crystal	symmetry	functional	result
germanium(110)–ZrBi interface	-	ML-r²SCAN	interface energy 0.22 J/m²
rhombohedral Hf1 O12 Tl2 U3	R-3m, No. 166	ML-r²SCAN	mean linear thermal expansion at 300 K 6.0 ppm/K